Estimates for ideal, clean interfaces

- TbHg (110) [Pm-3m]/lutetium tantalate (010) [P2/c]: ML-estimated r²SCAN+rVV10 (remark: this method failed a lab check: work of separation) work of separation 1.17 J/m²
- zirconium dihydride (101) [I4/mmm]/calcium oxide (100) [Fm-3m]: ML-estimated r²SCAN+rVV10 (remark: this method failed a lab check: work of separation) work of separation 0.65 J/m²
- R-3m HgIn(01-12) on I4/mmm MoSi2(001): ML-estimated r²SCAN+rVV10 work of separation 1.45 J/m²
- vanadium nitride (100) [Fm-3m]/magnesium sulfide (100) [Fm-3m]: ML-estimated r²SCAN+rVV10 (remark: this method failed a lab check: work of separation) work of separation 0.54 J/m²
- CaNb2O4 (011) [Pbcm]/ScAlN2 (010) [Pmc21] [wurtzite (10-10)]: ML-estimated r²SCAN+rVV10 work of separation 2.54 J/m²
- yttrium disilicide (11-20) [P6/mmm]/PtTe (0001) [R-3m]: ML-estimated r²SCAN+rVV10 work of separation 0.86 J/m²
- Sm2O2Te (101) [I4/mmm]/hafnium silicate (100) [I41/amd]: ML-estimated r²SCAN+rVV10 work of separation 1.11 J/m²
- TbMg (111) [Pm-3m]/ruthenium diarsenide (010) [Pnnm]: ML-estimated r²SCAN+rVV10 (remark: this method failed a lab check: work of separation) work of separation 2.7 J/m²
- P63/mmc V2GaC(0001) on Pnna GeAsSe(001): ML-estimated r²SCAN+rVV10 (remark: this method failed a lab check: work of separation) work of separation 2.49 J/m²
- tantalum monoboride (010) [Cmcm]/hafnium diboride (0001) [P6/mmm]: ML-estimated r²SCAN+rVV10 work of separation 5.89 J/m²
- palladium diselenide (001) [Pbca]/indium phosphide (100) [F-43m]: ML-estimated r²SCAN+rVV10 work of separation 0.64 J/m²
- ScPd3 (110) [Pm-3m]/cesium peroxide (011) [Immm]: ML-estimated r²SCAN+rVV10 (remark: this method failed a lab check: work of separation) work of separation 0.61 J/m²
- aluminum (111) [Fm-3m]/niobium diboride (11-20) [P6/mmm]: ML-estimated r²SCAN+rVV10 work of separation 2.86 J/m²
- CuAu (101) [P4/mmm]/gold (110) [Fm-3m]: ML-estimated r²SCAN+rVV10 work of separation 2.41 J/m²
- Fm-3m Rh2P(111) on Pm-3m Ni3Ge(110): ML-estimated r²SCAN+rVV10 work of separation 4.19 J/m²
- tetrairon nitride (100) [Pm-3m]/ruthenium disulfide (100) [Pa-3]: ML-estimated r²SCAN+rVV10 (remark: this method failed a lab check: work of separation) work of separation 3.34 J/m²